Surrogate-model predictions

We ran ML-predicted HSE06 on the Li_Si-C_i complex in low quartz (SiO2) (remark: shallow levels aren't counted) and found that its +2/+1 level relative to the VBM is 0.82 eV.
When a complex of a chlorine atom occupying an arsenic site and substitutional zirconium on the aluminum sublattice in zinc-blende AlAs is calculated with ML-predicted HSE06 (remark: shallow levels aren't counted), the transition level above valence band (+3/+2) is 0.69 eV.
When a nearest-neighbor pair of Sr on the Hf site and Nb replacing a Hf atom in ferroelectric orthorhombic HfO2 is calculated with ML-estimated HSE06 (remark: shallow levels aren't counted), the transition level above valence band (+1/-1) is 1.06 eV.
When In on Ga's site next to a vacancy of Ga in wurtzite GaN is calculated with surrogate HSE06 (remark: shallow levels aren't counted), the transition level for -2/-3 relative to the VBM is 2.25 eV.